Surrogate-model predictions for known or invented materials:

Within ML-r2SCAN with HSE06's shift, amorphous Ge34Sb34Te19S13 (remark: a learned potential made the glass; this method failed a lab check) is found to have a predicted Tauc gap of 0.3 eV.
Within ML-DFT-r2SCAN, Zn₂InRh₃O₈ (Cm) is found to have a mean electron effective mass of 0.6 electron masses.
V6Ga2C (P4/mmm) was studied in ML-DFT-r2SCAN, where its bulk modulus equals 170 GPa.
amorphous Si33Ge29Se38 was studied in ML-r2SCAN with HSE06's shift (remark: a learned potential made the glass; this method failed a lab check), where its predicted Tauc gap equals 1.1 eV.
a LaZn₅ contact to CdS(0001) was studied in ML-r2SCAN with HSE06 band edges (remark: this method failed a lab check), where its electron barrier equals -0.4 eV.
Sr₆Li₂Ga₂Ag₂₁Pd₄ (Pmmm) was studied in ML-DFT-r2SCAN, where its shear modulus equals 24 GPa.
Within ML-DFT-r2SCAN, Li₄AtTiO₆ (C2) is found to have a formation energy of -2.0 eV per atom.
A dilute Hf dopant in Gd (P6/mmm) was studied in ML-DFT-r2SCAN, where its heat of solution from its element equals 0.7 eV.